Estimates, from a fitted model

# ML-estimated band gap [electron volts]; ML-estimated melting temperature [K]; ML-estimated thermal conductivity κ [W/(m K)]; ML-estimated formation enthalpy [eV/at.]; ML-estimated shear modulus G [GPa]
La6Hf3Ag6Sb2S21 1.84 1400 0.56 -1.47 27.3
Na3GaAs2 1.10 1000 1.7 -0.54 15.9
Ca2.92Ba0.08SbAs 1.31 1700 1.4 -1.24 26.7
Na4Li2Pd3S0.04N12O23.96 2.36 590 1.9 -0.67 12.8
Cs2Be3Te4 2.95 1300 1.4 -0.79 14.8
SrZn3P4O14 5.77 1200 1.6 -2.53 38.6
LiMgP0.7V0.3O4 3.66 1400 3.0 -2.78 58
Lu3NbFe2O10 2.07 2000 2.6 -3.01 75
Yb0.86Lu0.14VO4 3.75 2100 4.0 -3.15 56
Mg3Ag2Sn5S14 1.80 1100 1.3 -0.76 23.3
La3CuGeS6.58O0.42 2.55 1500 1.0 -1.85 33.5
RbIn5Cd4Se12 1.70 1100 1.1 -0.73 13.3
Cu0.892Ga4.4024In1.1006Se7.605 1.81 1200 1.6 -0.68 22.0
CrCuSeF 1.35 1200 1.8 -1.24 31.6
Se0.96O0.04 1.90 440 1.1 0.01 8.9
Ba3WS6 1.99 1600 0.8 -1.71 17.1
GaSnTe3 0.82 840 0.74 -0.31 14.1
EuBe2As2 1.01 1800 9 -0.79 51
Na2VAgSe4 1.33 830 0.69 -0.77 7.1
Ge0.7Sn0.3Bi2Te4 0.20 820 0.67 -0.23 19.1
K2Mo2Se1.4S0.6O11 3.26 870 1.3 -1.79 16.7
LaFe2Bi0.85Sb0.15O6 2.04 1600 2.7 -2.18 64
Ba4Sb3Se8Cl 1.48 1200 0.56 -1.38 17.0
Fe0.85In0.15I2 3.30 770 0.9 -0.42 8.2
Ta0.85Bi0.15O2F (Pm-3m) 3.42 1500 2.9 -2.94 59
orthorhombic BaAg0.6Cu1.4Te2 (Pnma) 1.27 1300 0.44 -0.85 18.4
Nd2HfSe5 0.84 1800 1.1 -1.91 36.4
La3GeSe7Ag 1.98 1500 0.74 -1.58 27.5
orthorhombic Sb0.1Bi1.9Ga4O9 (Pbam) 2.79 1500 3.4 -1.87 53
Sn2GeS4 1.93 850 1.1 -0.45 15.2
CsZrPO5 5.28 1800 2.2 -3.09 45.4
Al0.93Cr0.07C 1.80 2000 14 -0.21 116